Surrogate-model predictions

ML-predicted r²SCAN+rVV10 predicts that the thallium(0001) (P63/mmc)/magnesium diboride (10-11) (P6/mmm) interface has an interface separation energy of 1.1 J m-2. ML-predicted r²SCAN+rVV10 gives Cr(110) on Li2CO3(001) (zabuyelite structure) (remark: this method failed a lab check: a work of adhesion's change between two substrates) a work of interfacial separation per unit area of 0.4 J m-2. ML-predicted r²SCAN+rVV10 predicts that the HfW2(111) (Fd-3m)/VIr3(111) (Pm-3m) interface has an interface separation energy of 6 J m-2. ML-predicted r²SCAN+rVV10 gives Sb(0001) on BaO-ended BaSnO3(001) (cubic perovskite structure) (remark: this method failed a lab check: a work of adhesion's change between two substrates) a work of interfacial separation per unit area of 0.4 J m-2. ML-predicted r²SCAN+rVV10 gives the beryllium fluoride (10-10) (P3121)/barium aluminate (10-10) (P6322) interface an interface separation energy of 2 J m-2. ML-predicted r²SCAN+rVV10 gives P63/mmc Nd(0001) on Pmmn Cu3Sn(021) an interface separation energy of 2.4 J m-2. ML-predicted r²SCAN+rVV10 predicts that the trimolybdenum silicide (111) (Pm-3n)/lead(100) (Fm-3m) interface has an interface separation energy of 2.4 J m-2. ML-predicted r²SCAN+rVV10 predicts that the yttrium disilicide (101) (I41/amd)/bismuth(0001) (R-3m) interface has an interface separation energy of 0.7 J m-2.